Neural-network predictions for materials that may not exist:

According to ML-r²SCAN with HSE06's shift, a-Sc₂₃.₅Si₇.₇Al₇.₃O₆₁.₅ (remark: a learned potential made the glass; this method failed a lab check) has a predicted Tauc bandgap E_g of 5.77 eV.
According to ML-r²SCAN with HSE06's shift, glassy Hf-Ba-La-O (cation ratio Hf:Ba:La = 38:36:26) (remark: a learned potential made the glass; this method failed a lab check) has a predicted Tauc bandgap E_g of 5.08 eV.
According to ML-r²SCAN with HSE06's shift, a-GeSi (atomic ratio Ge:Si = 43:57) (remark: a learned potential made the glass; this method failed a lab check) has a predicted Tauc bandgap E_g of 1.04 eV.
At the ML-r²SCAN with HSE06's shift level, amorphous Ga34Ge35Sb4Se27 (remark: a learned potential made the glass; this method failed a lab check) shows a predicted Tauc bandgap E_g of 0.75 eV.
At the ML-r²SCAN with HSE06's shift level, amorphous Zr72Al28 oxide (remark: a learned potential made the glass; this method failed a lab check) shows a predicted Tauc bandgap E_g of 5.22 eV.
At the ML-r²SCAN with HSE06's shift level, a-Nb₁₁Ti₈.₂Ta₆.₁Hf₅.₂O₆₉.₅ (remark: a learned potential made the glass; this method failed a lab check) shows a predicted Tauc bandgap E_g of 4.22 eV.
At the ML-r²SCAN with HSE06's shift level, a-Si₁₃.₇Ge₁₂.₅Ba₁₀.₇O₆₃.₁ (remark: a learned potential made the glass; this method failed a lab check) shows a predicted Tauc bandgap E_g of 5.21 eV.
According to ML-r²SCAN with HSE06's shift, a-AsSbTeSe (atomic ratio As:Sb:Te:Se = 8:24:58:10) (remark: a learned potential made the glass; this method failed a lab check) has a predicted Tauc bandgap E_g of 0.63 eV.
According to ML-r²SCAN with HSE06's shift, a-Hf₁₄.₁La₁₁.₉Al₁₁.₂O₆₂.₈ (remark: a learned potential made the glass; this method failed a lab check) has a predicted Tauc bandgap E_g of 5.66 eV.
According to ML-r²SCAN with HSE06's shift, a-Zr₂₄Ta₈O₆₈ (remark: a learned potential made the glass; this method failed a lab check) has a predicted Tauc bandgap E_g of 4.88 eV.
At the ML-r²SCAN with HSE06's shift level, a-Si–Lu–O–N (31.2 at.% Si, 11 at.% Lu, 15.6 at.% O and 42.2 at.% N) (remark: a learned potential made the glass; this method failed a lab check) shows a predicted Tauc bandgap E_g of 4.35 eV.
According to ML-r²SCAN with HSE06's shift, a-GeSbTe (atomic ratio Ge:Sb:Te = 24:6:70) (remark: a learned potential made the glass; this method failed a lab check) has a predicted Tauc bandgap E_g of 0.54 eV.
According to ML-r²SCAN with HSE06's shift, amorphous Ta44P34Zr22 oxide (remark: a learned potential made the glass; this method failed a lab check) has a predicted Tauc bandgap E_g of 4.95 eV.
At the ML-r²SCAN with HSE06's shift level, amorphous As34Te19S29Se18 (remark: a learned potential made the glass; this method failed a lab check) shows a predicted Tauc bandgap E_g of 1.26 eV.
According to ML-r²SCAN with HSE06's shift, amorphous Mg81P19 oxide (remark: a learned potential made the glass; this method failed a lab check) has a predicted Tauc bandgap E_g of 5.17 eV.
At the ML-r²SCAN with HSE06's shift level, amorphous Ta56Mg26K18 oxide (remark: a learned potential made the glass; this method failed a lab check) shows a predicted Tauc bandgap E_g of 4.91 eV.
According to ML-r²SCAN with HSE06's shift, amorphous Sn84Ba8Si8 oxynitride with 17% N (remark: a learned potential made the glass; this method failed a lab check) has a predicted Tauc bandgap E_g of 2.40 eV.
At the ML-r²SCAN with HSE06's shift level, a-SnS (atomic ratio Sn:S = 5:95) (remark: a learned potential made the glass; this method failed a lab check) shows a predicted Tauc bandgap E_g of 2.18 eV.
According to ML-r²SCAN with HSE06's shift, a-GaTe (atomic ratio Ga:Te = 33:67) (remark: a learned potential made the glass; this method failed a lab check) has a predicted Tauc bandgap E_g of 0.83 eV.
At the ML-r²SCAN with HSE06's shift level, a-Ti₁₅.₅Zn₈.₂Ge₅.₅W₅.₂O₆₅.₆ (remark: a learned potential made the glass; this method failed a lab check) shows a predicted Tauc bandgap E_g of 4.12 eV.
At the ML-r²SCAN with HSE06's shift level, a-Si₂₃.₁Zn₉.₉Ge₃.₇O₆₃.₄ (remark: a learned potential made the glass; this method failed a lab check) shows a predicted Tauc bandgap E_g of 4.78 eV.
At the ML-r²SCAN with HSE06's shift level, a-Si–Hf–O–N (33.8 at.% Si, 6 at.% Hf, 21.7 at.% O and 38.6 at.% N) (remark: a learned potential made the glass; this method failed a lab check) shows a predicted Tauc bandgap E_g of 4.02 eV.
According to ML-r²SCAN with HSE06's shift, amorphous Si72Y15Co10Al3 oxynitride with 43% N (remark: a learned potential made the glass; this method failed a lab check) has a predicted Tauc bandgap E_g of 4.18 eV.
According to ML-r²SCAN with HSE06's shift, a-BiGeS (atomic ratio Bi:Ge:S = 13:38:49) (remark: a learned potential made the glass; this method failed a lab check) has a predicted Tauc bandgap E_g of 1.10 eV.